Please note that all values here are machine-learned estimates of the indicated method's results, not actual calculations or measurements. Some random noise has been added.

Next is one Mg atom in place of a host Si atom at the interface of Rh2Si (Co2Si type) on Si(110) (remark: an idealized interface), where ML-predicted r2SCAN puts the best-site segregation energy at -3.1 eV.
We report the ML-predicted HSE06 pair binding energy (neutral charge states, negative if unbound) for a defect pair in La2O3 (P-3m1) with the P-on-O substitution next to substitutional Re on the La site as about 1.9 eV.
With exchange and correlation described by ML-predicted HSE06, the pairing energy (isolated neutral defects minus neutral pair, positive if bound) for B at an interstitial site and a single Ru interstitial in adjacent positions in the GaAs (F-43m) lattice is 2.41 eV.
This section concerns the Cu(111)/β-YF3-type YF3(010) interface with 5.4 atoms of B per square nanometre (remark: not checked against measurements), whose interfacial work of separation (both surfaces relaxed, impurity retained by the one that binds it more strongly) in ML-predicted r2SCAN is 0.3 J/m².
What does ML-predicted HSE06 give for the pairwise binding energy of the first-neighbour pair formed by H at a site normally held by O and Se at a site normally held by O in α-quartz SiO2 (remark: all defects neutral)? about 0.3 eV.
Entry for the Sc_i defect in the interfacial region of V3Ge (relaxed from COD 1538974)/Ge(110) (remark: an idealized interface): ML-predicted r2SCAN dopant segregation energy (best interface site relative to the semiconductor interior, negative if the interface is preferred) = -2.6 eV.
For the interstitial binding energy (relative to the existing neutral cluster and a distant neutral interstitial, positive if bound) for the defect in germanium made by adding the Mn_i defect to the CV cluster, the ML-predicted HSE06 value is 4.4 eV.
Note that the ML-predicted r2SCAN interfacial dopant segregation energy for the Be_Si substitutional defect at an interface site in the Cd (hcp)/Si(111) stack (remark: an idealized interface) is -0.9 eV.
Applied to a single Sb atom replacing Si immediately neighbouring the Pt_Ge substitutional defect in SiGe, ML-predicted HSE06 gives the binding energy (separated minus paired, all defects neutral) as about 1.02 eV.
In ML-predicted HSE06, the neutral-interstitial binding energy associated with one Ti atom in an interstitial position trapped by the vacancy-dopant cluster Sb4V in germanium is 1.60 eV.
We consider a layer of Cd(0001) on a substrate of Ti2N(110) (anti-rutile structure) with S at a dose of 3.6e14 cm^-2 sandwiched between them (remark: this method has passed no lab check, and failed one on pairs that react), for which the ML-predicted r2SCAN+rVV10 interfacial work of separation is 1.2 J/m².
Note that the ML-predicted HSE06 binding energy (drop in energy from two distant neutral defects to one neutral pair) for Mg at a site normally held by Ce and interstitial Hf side by side in fluorite CeO2 is 5.34 eV.
